# Approximate values from a learned model for real and hypothetical materials (not calculations)

With ML-r²SCAN, we obtain for Sc8Ag8MoRu (I4/mmm) a N(E_F) with SOC of 0.610 per eV per atom.